ML estimates for possibly hypothetical materials

When amorphous Ta89Ga6Nb5 oxide is calculated with ML-r²SCAN+rVV10 (remark: a learned potential made the glass), the Young's modulus is 89 GPa. When Hf–Ti–Zn–O glass (28.76 at.% Hf, 4.35 at.% Ti, 0.33 at.% Zn and 66.56 at.% O) is calculated with ML-r²SCAN+rVV10 (remark: a learned potential made the glass), the Young's modulus is 147 GPa. When Hf–Al–Te–La–O glass (21.6 at.% Hf, 8.36 at.% Al, 4.18 at.% Te, 0.7 at.% La and 65.16 at.% O) is calculated with ML-r²SCAN+rVV10 (remark: a learned potential made the glass), the Young's modulus is 130 GPa. We ran ML-DFT-r2SCAN on amorphous Fe80B13Zr7 (remark: a learned potential made the glass; the modulus is about 15% above a fully relaxed glass's) and found that its Young's modulus is 147 GPa. When AsSeS glass (atomic ratio As:Se:S = 30:66:4) is calculated with ML-r²SCAN+rVV10 (remark: a learned potential made the glass), the Young's modulus is 13.8 GPa. We ran ML-r²SCAN+rVV10 on C:H glass (60 at.% C and 40 at.% H, 2.084 g/cc) (remark: a learned potential made the glass) and found that its Young's modulus is 201 GPa. When glassy ZrFe (atomic ratio Zr:Fe = 84:16) is calculated with ML-DFT-r2SCAN (remark: a learned potential made the glass; the modulus is about 15% above a fully relaxed glass's), the Young's modulus is 64 GPa. When amorphous Si94Sr6 oxynitride with 19% N is calculated with ML-r²SCAN+rVV10 (remark: a learned potential made the glass), the Young's modulus is 91 GPa. We ran ML-DFT-r2SCAN on glassy WTaB (atomic ratio W:Ta:B = 63:7:30) (remark: a learned potential made the glass; the modulus is about 15% above a fully relaxed glass's) and found that its Young's modulus is 282 GPa. We ran ML-r²SCAN+rVV10 on amorphous N44Si32H24 at 2.365 g/cm³ (remark: a learned potential made the glass) and found that its Young's modulus is 135 GPa. When AsSbS glass (atomic ratio As:Sb:S = 11:9:80) is calculated with ML-r²SCAN+rVV10 (remark: a learned potential made the glass), the Young's modulus is 12.6 GPa. When In–Sn–Ge–O glass (17.8 at.% In, 13.1 at.% Sn, 5.4 at.% Ge and 63.7 at.% O) is calculated with ML-r²SCAN+rVV10 (remark: a learned potential made the glass), the Young's modulus is 110 GPa. We ran ML-r²SCAN+rVV10 on Hf–Si–Al–O glass (22.3 at.% Hf, 6.2 at.% Si, 5.8 at.% Al and 65.7 at.% O) (remark: a learned potential made the glass) and found that its Young's modulus is 133 GPa. We ran ML-r²SCAN+rVV10 on Zr–Mg–Al–O–N glass (26.2 at.% Zr, 7.5 at.% Mg, 5.9 at.% Al, 43.5 at.% O and 16.9 at.% N) (remark: a learned potential made the glass) and found that its Young's modulus is 144 GPa. We ran ML-DFT-r2SCAN on glassy ScIr (atomic ratio Sc:Ir = 51:49) (remark: a learned potential made the glass; the modulus is about 15% above a fully relaxed glass's) and found that its Young's modulus is 105 GPa. When glassy BiLa (atomic ratio Bi:La = 73:27) is calculated with ML-DFT-r2SCAN (remark: a learned potential made the glass; the modulus is about 15% above a fully relaxed glass's), the Young's modulus is 36.1 GPa. When Hf–Y–La–O glass (27 at.% Hf, 4.5 at.% Y, 3.1 at.% La and 65.4 at.% O) is calculated with ML-r²SCAN+rVV10 (remark: a learned potential made the glass), the Young's modulus is 136 GPa. We ran ML-r²SCAN+rVV10 on amorphous Zr54Hf29Si17 oxynitride with 11% N (remark: a learned potential made the glass) and found that its Young's modulus is 133 GPa. We ran ML-r²SCAN+rVV10 on amorphous Al44Ta31N25 oxide (remark: a learned potential made the glass) and found that its Young's modulus is 98 GPa. We ran ML-DFT-r2SCAN on glassy TaZrCoB (atomic ratio Ta:Zr:Co:B = 45:17:15:23) (remark: a learned potential made the glass; the modulus is about 15% above a fully relaxed glass's) and found that its Young's modulus is 160 GPa. When amorphous As30Ga13S57 is calculated with ML-r²SCAN+rVV10 (remark: a learned potential made the glass), the Young's modulus is 21.8 GPa. When GeSbSe glass (atomic ratio Ge:Sb:Se = 47:22:31) is calculated with ML-r²SCAN+rVV10 (remark: a learned potential made the glass), the Young's modulus is 38.9 GPa. We ran ML-DFT-r2SCAN on amorphous Co61Zr20Al19 (remark: a learned potential made the glass; the modulus is about 15% above a fully relaxed glass's) and found that its Young's modulus is 131 GPa. We ran ML-r²SCAN+rVV10 on amorphous Si65Ti16Ta10B9 oxide (remark: a learned potential made the glass) and found that its Young's modulus is 61 GPa. When Ti–Zr–Si–O–N glass (24.1 at.% Ti, 7.3 at.% Zr, 5.1 at.% Si, 44.4 at.% O and 19 at.% N) is calculated with ML-r²SCAN+rVV10 (remark: a learned potential made the glass), the Young's modulus is 145 GPa. When Al–Si–P–O–N glass (16.6 at.% Al, 13.9 at.% Si, 9.1 at.% P, 30.2 at.% O and 30.2 at.% N) is calculated with ML-r²SCAN+rVV10 (remark: a learned potential made the glass), the Young's modulus is 170 GPa. We ran ML-r²SCAN+rVV10 on Hf–Zr–Si–O glass (26.3 at.% Hf, 3.7 at.% Zr, 3.3 at.% Si and 66.7 at.% O) (remark: a learned potential made the glass) and found that its Young's modulus is 141 GPa. When Ta–Si–Al–O glass (17.6 at.% Ta, 10.5 at.% Si, 2.8 at.% Al and 69.1 at.% O) is calculated with ML-r²SCAN+rVV10 (remark: a learned potential made the glass), the Young's modulus is 77 GPa. We ran ML-r²SCAN+rVV10 on GeAsSe glass (atomic ratio Ge:As:Se = 10:13:77) (remark: a learned potential made the glass) and found that its Young's modulus is 13.0 GPa. We ran ML-r²SCAN+rVV10 on Y–La–Si–Hf–O glass (13.5 at.% Y, 11.2 at.% La, 7.1 at.% Si, 5.6 at.% Hf and 62.5 at.% O) (remark: a learned potential made the glass) and found that its Young's modulus is 98 GPa. When amorphous In37Zn31Mg23Ge9 oxide is calculated with ML-r²SCAN+rVV10 (remark: a learned potential made the glass), the Young's modulus is 104 GPa. When Hf–Y–Si–O–N glass (18.3 at.% Hf, 15.7 at.% Y, 4.2 at.% Si, 48.2 at.% O and 13.6 at.% N) is calculated with ML-r²SCAN+rVV10 (remark: a learned potential made the glass), the Young's modulus is 129 GPa.